Machine-learning estimates, not calculations

Formula & Space group & System & Method & Result \\
\hline
monoclinic HfO2 & P21/c & Hf_O substitution paired with an extra, interstitial O atom & ML-HSE06 & binding energy (positive if they attract) (Hf_O(+2) + O_i(-2) → Hf_O–O_i(0)) 3.04 eV \\
4H-SiC & - & nearest-neighbor pair of substitutional S on the C sublattice and S substituting for C & ML-predicted HSE06 & pair binding energy (S_C(0) + S_C(0) → S_C–S_C(0)) 0.27 eV \\
wurtzite GaN & - & nearest-neighbour pair of interstitial Co and the Ca_Ga substitutional defect & ML-HSE06 & complex binding energy with E_F at the valence band's top 1.27 eV \\